# Neural-network predictions for known or invented materials (not calculations)

When Ga14Si2SbTe35As17 (space group Cc) (temperature: 300) is calculated with ML-r²SCAN+rVV10, the directionally averaged lattice thermal conductivity κl at 300 K for a monoisotopic composition (Peierls–Boltzmann equation, r2SCAN) is 1.03 W/mK.
When the a-In2Mg2O5/GaN interface is calculated with ML-r²SCAN with hybrid band edges (remark: a learned potential made the glass; this method failed a lab check), the conduction band discontinuity ΔEc (positive if higher in the insulator) is -1.00 eV.
We ran ML-DD-RSH-CAM on the P(N) defect in MgB9N (space group R-3m) (remark: further charges may be stable) and found that its donor level (0/+) above Ev is 0.23 eV.
When the (0001) surface of CuSrO3 (space group R-3) (from the bulk band edges) is calculated with ML-r2SCAN, the ionisation energy is 4.73 eV.